ML-DFT-HSE06 gives the neutral point defect V_O in C₈H₁₁N₅O₃ [P-1] (O-rich) an energy of formation of 2.19 eV. ML-DFT-r2SCAN gives intermetallic ScSn₂BiPt₂ [R3m] a plasma frequency of 3.84 eV.